Estimated by a model fitted to DFT

According to ML-estimated HSE06 hybrid DFT, substitutional beryllium on the aluminum site complexed with substitutional arsenic on the oxygen site in θ-Al2O3 (remark: shallow levels aren't counted) has an E(2+/0) - E_VBM of 2.09 eV.
According to ML-HSE06 hybrid DFT, substitutional selenium on the oxygen site complexed with substitutional chlorine on the oxygen site in alpha-quartz GeO2 (remark: shallow levels aren't counted) has an E(3+/2+) - E_VBM of 0.45 eV.
At the surrogate HSE06 hybrid DFT level, a manganese interstitial complexed with substitutional niobium on the boron site in h-BN (remark: shallow levels aren't counted) shows an E(0/1-) - E_VBM of 4.38 eV.
According to estimated HSE06 hybrid DFT, substitutional scandium on the indium site complexed with substitutional aluminum on the indium site in c-In2O3 (remark: shallow levels aren't counted) has an E(1+/0) - E_VBM of 0.58 eV.